Predictions of a model fitted to DFT for possibly hypothetical materials (not calculations).

O-site F in monoclinic Li5TaO5 (lithium tantalum oxide) in #12 was studied in ML-r2SCAN with HSE06 band edges (remark: further charges may be stable), where its trap level Et − Ev (0/+1) equals 4.63 eV.
Within ML-r2SCAN+rVV10 with HSE06 band edges, Hf(0001) on ScPO4(100) (zircon structure) is found to have an electron Schottky barrier of 1.69 eV.
Within ML-DFT-r2SCAN, rhombohedral ordered Y2PSe0.75S0.25 in #166 is found to have a B0 of 88 GPa.
Within ML-DFT-r2SCAN, monoclinic GaY3O6 (gallium yttrium oxide) in #11 is found to have a predicted bandgap energy of 4.09 eV.
A vacancy on the Ru sublattice in monoclinic O5RuSiTc in #12 (in the growth environment that most promotes this defect) was studied in ML-r2SCAN with HSE06 band edges (remark: further charges may be stable), where its defect formation energy at mid-gap equals 1.66 eV.
rhombohedral Pt26SiSr2Ti3(11-23) surface in #160 was studied in ML-r2SCAN+rVV10, where its E_vac − EF equals 4.81 eV.
Within ML-DFT-PBEsol, orthorhombic IrPtSi2 (iridium platinum silicide) in #26 is found to have an electrical resistivity at 300 K of 29.3 uOhm cm.
Zr2CoNiSb2 in I-42d was studied in ML-DFT-r2SCAN, where its ΔEf equals -0.72 eV per atom.
Within ML-r2SCAN+rVV10, trigonal IO6RbTi in #149 is found to have a B0 of 58 GPa.
Within ML-r2SCAN+rVV10 with HSE06 band edges, a Pd(001)/B2O3(01−11) (trigonal boria structure) stack is found to have an electron Schottky barrier of 3.62 eV.
Within ML-DFT-r2SCAN, tetragonal intermetallic MnRhAl3(110) surface in #107 is found to have a surface energy per unit area of 1.49 J/m^2.
Within ML-DFT-r2SCAN, Co0.85Hf0.08Si0.07 amorphous alloy (remark: a learned potential made the glass) is found to have a formation energy per atom (E_form) of -0.02 eV per atom.
Within ML-DFT-HSE06, triclinic B4BiGe2Hf3HgSn2 in #1 is found to have a predicted bandgap energy of 0.00 eV.
Within ML-DD-RSH-CAM, Ba-site Mn in cubic AsBa2InO6 in #225 (remark: further charges may be stable) is found to have a trap level Et − Ev (-1/0) of 3.45 eV.
Within ML-r2SCAN+rVV10, a-Bi0.88Al0.12Ox (remark: a learned potential made the glass) is found to have a mass per unit volume of 7.97 g/cm³.
Within ML-r2SCAN with HSE06's shift, amorphous Hf60La40 oxynitride with 52% N (remark: a learned potential made the glass; this method failed a lab check) is found to have a predicted Tauc gap energy ET of 3.09 eV.
hexagonal InAlS3 (indium aluminum sulfide) in #169 (calculated at 300 K) was studied in ML-DFT-r2SCAN, where its κ_lat without phonon-isotope scattering equals 3.20 W/m·K.
triclinic Ba7Cd8HgSe12Te4(131) surface in #1 was studied in ML-DFT-r2SCAN, where its surface energy per unit area equals 0.38 J/m^2.
Within ML-DD-RSH-CAM, N-site P in tetragonal Ga2GeN4Zn in #121 (remark: further charges may be stable) is found to have a trap level Et − Ev (0/+1) of 0.76 eV.
Within ML-DFT-PBEsol, tetragonal Sr3Ta4O12 (strontium tantalum oxide) in #121 is found to have a ΔEf of -3.03 eV per atom.
Within ML-r2SCAN+rVV10 with HSE06 band edges, F-43m InAs(110) on P4/nmm SnO(001) is found to have a VBO (InAs relative to SnO) of -0.18 eV.
Within ML-DD-RSH-CAM, a vacancy on the N sublattice in monoclinic Ba2TaN3 (barium tantalum nitride) in #15 (remark: further charges may be stable) is found to have a trap level Et − Ev (-1/0) of 3.43 eV.
Within ML-r2SCAN, quasi-harmonic to first order, orthorhombic Hf6In3MgP4Pd in #62 is found to have a r2SCAN-calculated average linear thermal expansivity at T = 300 K of 10.6 ppm/K.
Within ML-r2SCAN with HSE06 band edges, IrSn2 in contact with N-terminated diamond(100) (remark: this method failed a lab check) is found to have an electron Schottky barrier of 3.35 eV.
trigonal OS3Si(01-11) surface in #143 was studied in ML-DFT-r2SCAN, where its surface energy per unit area equals 0.13 J/m^2.
Within ML-r2SCAN+rVV10 with HSE06 band edges, Be-site Al in cubic Cd3BeSe4 (cadmium beryllium selenide) in #215 (remark: further charges may be stable) is found to have a trap level Et − Ev (0/+1) of 2.10 eV.
Within ML-r2SCAN+rVV10, a Sn(100)/LaScO3(001) (orthorhombic perovskite structure) stack (remark: this method failed a lab check) is found to have a reversible work per unit area to separate the interface into two free surfaces of 0.82 J/m^2.
Within ML-HSE06 on a learned potential's paths, Cs migration by the vacancy mechanism in Cs2GaAlTe4 in I-42m (charge: 1, path: the easiest) is found to have a barrier height for migration of 0.53 eV.
rhombohedral NaInSn2P4 (sodium indium tin phosphide) in #146 (temperature: 300) was studied in ML-DFT-r2SCAN, where its directionally averaged lattice thermal conductivity κl at 300 K for a monoisotopic composition (Peierls–Boltzmann equation, r2SCAN) equals 4.5 W/m·K.
A vacancy on the Si sublattice in monoclinic GdNO4Si2 in #11 was studied in ML-DFT-HSE06 (remark: further charges may be stable), where its trap level Et − Ev (-1/0) equals 2.32 eV.
N and K on each other's sites in KNO2 in P21/c (charge: 0) was studied in ML-DFT-r2SCAN, where its antisite pair formation energy (nearby sites) equals 3.53 eV.
amorphous tantalum lanthanum silicon oxynitride (La/(Ta+La+Si) = 0.13, Si/(Ta+La+Si) = 0.07, N/(N+O) = 0.05) was studied in ML-r2SCAN+rVV10 (remark: a learned potential made the glass), where its modulus of elasticity in tension equals 91 GPa.